Machine-learning estimates, not calculations

At the estimated HSE06 level, a nearest-neighbor pair of S in place of one O atom and a Ca_Si substitution in orthorhombic Si2N2O shows a binding energy (positive if they attract) (Ca_Si(+1) + S_O(+1) → Ca_Si–S_O(+2)) of 3.7 eV.
According to ML-predicted HSE06, the Te_Ge-Li_i complex in diamond-cubic Ge [Fd-3m] has an equilibrium binding energy at mid-gap of -0.56 eV.
At the ML-estimated HSE06 level, one Ga atom in place of a host Ti atom directly beside As occupying one O site in tetragonal SrTiO3 [I4/mcm] shows a binding energy (Fermi level at the conduction band's bottom) of 0.23 eV.
According to estimated HSE06, the H_i defect and P on the N sublattice on neighbouring sites in wurtzite AlN [P63mc] has an energy released by the reaction P_N(0) + H_i(-1) → P_N–H_i(-1) of 0.25 eV.
According to ML-estimated HSE06, As replacing an O atom paired with a missing Hf atom in HfO2 [Pca21] has an association energy for As_O(+5) + v_Hf(0) → As_O–v_Hf(+5) of 6.75 eV.
According to ML-HSE06, the Cu_i-H_i complex in C [Fd-3m] has a binding energy (positive if they attract) (Cu_i(+1) + H_i(+1) → Cu_i–H_i(+2)) of -0.75 eV.
According to ML-predicted HSE06, the H_i defect as a nearest neighbour of a single Ba atom replacing Si in α-quartz SiO2 [P3221] has an association energy for Ba_Si(-1) + H_i(+1) → Ba_Si–H_i(0) of 3.02 eV.
At the surrogate HSE06 level, a complex of the Be_W substitutional defect and the Se_S substitutional defect at nearest-neighbour separation in tungstenite (WS2) [P63/mmc] shows an energy lowering upon pairing, Be_W(-1) + Se_S(0) → Be_W–Se_S(-1) of 0.19 eV.